crystal & symmetry & system & method & antisite pair formation energy (nearby sites) [eV] \\
\hline
double perovskite Sr₂EuSbO₆ & - & (Eu_Sr + Sr_Eu) defect complex, charge: 0 & ML-r2SCAN & 1.21 \\
Ba₃FeTe₂O₁₀ & No. 1 & (Ba_Fe + Fe_Ba) defect complex, charge: 0 & ML-r2SCAN & 2.58 \\
BiMg₂VO₆ & No. 63 & (Bi_Mg + Mg_Bi) defect complex, charge: 0 & ML-r2SCAN & 1.95 \\
PbZrO₃ (lead zirconate) & No. 32 & (Pb_Zr + Zr_Pb) defect complex, charge: 0 & ML-r2SCAN & 2.29 \\
Ra₄As₂O & No. 139 & (As_Ra + Ra_As) defect complex, charge: 0 & ML-r2SCAN+rVV10 & 5.60 \\
Fe₃PdSb & No. 115 & (Fe_Pd + Pd_Fe) defect complex, charge: 0 & ML-r2SCAN & 0.15 \\
Mg₂ZnGaCu₂Ag₂ & No. 107 & (Zn_Mg + Mg_Zn) defect complex, charge: 0 & ML-r2SCAN & -0.06 \\
YMnFeSi₂ & No. 119 & (Fe_Y + Y_Fe) defect complex, charge: 0 & ML-r2SCAN & 4.50 \\